Within ML-DFT-r2SCAN, MgMoO4 in Pbcn, #60 is found to have a DOS effective mass m_d* of the conduction band of 6 m_0.